Surrogate-model predictions

HfO2 (Pca21), Be at a site normally held by Hf paired with Sr substituting for Hf at nearest-neighbour distance
functional: estimated HSE06
remark: shallow levels aren't counted
location of ε(0/-2) above the valence band edge: 1.4 eV